Estimated by a model fitted to DFT

ML-estimated r2SCAN run on ZrN (Fm-3m), arsenic migration by the vacancy mechanism, rock-salt, on N's site, paired with a vacancy of N finished: kinetic barrier to long-range diffusion = 3.82 eV
estimated HSE06 run on hexagonal La2O3, Zr on La's site next to interstitial Cl finished: binding energy of the pair in charge state +3 = 0.37 eV
surrogate HSE06 run on monoclinic ZrO2 (P21/c), Se on O's site next to Se on O's site finished: binding energy (positive if they attract) (Se_O(+2) + Se_O(+2) → Se_O–Se_O(+4)) = 0.53 eV
estimated HSE06 run on monoclinic HfO2, interstitial O atom and the La_Hf substitutional defect on neighbouring sites (remark: shallow levels aren't counted) finished: transition level above valence band (+1/0) = 1.22 eV
ML-HSE06 run on cuprite Cu2O, C_Cu-Ta_Cu complex finished: energy lowering upon pairing, C_Cu(+1) + Ta_Cu(+2) → C_Cu–Ta_Cu(+3) = -0.46 eV
ML-estimated HSE06 run on 4H-SiC (P63mc), As substituting for C and Sc on the Si sublattice on neighbouring sites (remark: shallow levels aren't counted) finished: thermodynamic +1/0 level above the valence band = 0.36 eV
estimated HSE06 run on zinc-blende CdTe, Ag on Cd's site next to Fe on Cd's site finished: binding energy in the neutral charge state = 0.2 eV
ML-predicted HSE06 run on Si, Sb on interstitial sites in the -1 charge state, diamond-cubic finished: migration barrier = 0.84 eV
estimated HSE06 run on sinoite (Si2N2O), Ga on the N site next to Ta substituting for Si (remark: shallow levels aren't counted) finished: position of the +1/0 level above the VBM = 2.94 eV
surrogate r2SCAN run on anatase TiO2, interstitially diffusing W with charge +3 finished: hopping barrier for long-range diffusion = 1.87 eV
estimated r2SCAN run on GaN (P63mc), 0 state of Co interstitial, wurtzite finished: migration barrier = 0.73 eV
ML-predicted HSE06 run on quartz (SiO2) (P3221), substitutional As on the O sublattice next to Zn in place of one Si atom finished: binding energy (positive if they attract) (As_O(-1) + Zn_Si(-2) → As_O–Zn_Si(-3)) = -1.09 eV
estimated HSE06 run on corundum (Al2O3), one Cu atom in an interstitial position immediately neighbouring a vacancy left by a missing Al atom finished: binding energy for v_Al(-1) + Cu_i(+2) → v_Al–Cu_i(+1) = 3.64 eV
ML-estimated HSE06 run on CuAu-type InGaAs2, one Ag atom in place of a host Ga atom paired with the C_As substitutional defect at nearest-neighbour distance, an ordered alloy finished: binding energy (positive if they attract) (between neutral defects) = 0.11 eV
estimated HSE06 run on bulk 2H-MoS2, I on S's site next to a vacancy of Mo finished: reaction energy gain for I_S(+1) + v_Mo(-3) → I_S–v_Mo(-2) = 2.2 eV
ML-estimated HSE06 run on AlAs (F-43m), vacancy-mediated O diffusion, zinc-blende, on As's site, paired with a vacancy of As, charge +2 finished: migration barrier = 2.86 eV
surrogate HSE06 run on α-quartz GeO2 (P3121), copper interstitial beside tin in place of one germanium atom (remark: shallow levels aren't counted) finished: thermodynamic charge transition level (+2/+1) from the valence band = 1.29 eV
ML-estimated HSE06 run on crystalline InGaZnO4, with Ga and Zn ordered in rows, nearest-neighbor pair of antimony at an indium site and sodium at a gallium site (remark: shallow levels aren't counted) finished: location of ε(+1/0) above the valence band edge = 0.5 eV
ML-HSE06 run on β-Ga2O3, phosphorus atom occupying an oxygen site next to interstitial beryllium finished: binding energy (positive if they attract) (between neutral defects) = 2.65 eV
estimated HSE06 run on wurtzite ZnO, substitutional F on the O site immediately neighbouring La on the Zn sublattice finished: equilibrium binding energy at the conduction band's bottom = -0.38 eV
ML-estimated HSE06 run on zinc-blende ZnS, C atom occupying a Zn site next to an O interstitial finished: equilibrium binding energy at the conduction band's bottom = -0.13 eV
estimated HSE06 run on 2H-WS2, Be_W substitution paired with a Ni interstitial finished: binding energy (positive if they attract) (Be_W(-2) + Ni_i(+1) → Be_W–Ni_i(-1)) = 1.58 eV
estimated HSE06 run on zinc-blende GaP, first-neighbour pair formed by one Ni atom in an interstitial position and N substituting for P finished: fixed-charge binding energy for N_P(0) + Ni_i(0) → N_P–Ni_i(0) = 0.29 eV
ML-HSE06 run on Hf0.5Zr0.5O2 in hafnia's polar orthorhombic form, with Hf and Zr in alternate (001) planes, extra, interstitial Mn atom beside La at a Hf site (remark: shallow levels aren't counted) finished: charge transition level (+2/+1) below the conduction band minimum = 3.29 eV
ML-estimated r2SCAN run on Ge, interstitial Se with charge 0, diamond-cubic finished: energy barrier for diffusion (excluding formation) = 1.33 eV
ML-predicted HSE06 run on zincblende SiGe, Ge-site P complexed with Ge-site vanadium, an ordered alloy finished: binding energy (positive if they attract) (P_Ge(+1) + vanadium_Ge(-1) → P_Ge–vanadium_Ge(0)) = 0.43 eV
surrogate r2SCAN run on zinc-blende ZnTe, Pt_i(0) finished: migration barrier = 0.66 eV
ML-HSE06 run on ZB GaAs, complex of a fluorine atom occupying an arsenic site and an extra, interstitial fluorine atom (remark: shallow levels aren't counted) finished: +1/-1 charge-state transition energy above the VBM = 1.19 eV
surrogate HSE06 run on C (Fd-3m), complex of selenium on the carbon site and a Cu_i interstitial finished: complex binding energy, Se_C(0) + Cu_i(-1) → Se_C–Cu_i(-1) = 1.74 eV
ML-HSE06 run on wurtzite AlN, Cr at an interstitial site immediately neighbouring one La atom in place of a host Al atom (remark: shallow levels aren't counted) finished: ε(+1/0) − E_V = 3.83 eV
surrogate HSE06 run on bixbyite In2O3, Ca on In's site next to W on In's site finished: binding energy, neutral complex from neutral partners = 3.34 eV
ML-r2SCAN run on SrTiO3, Ni on interstitial sites in charge state +1, tetragonal finished: migration enthalpy = 1.71 eV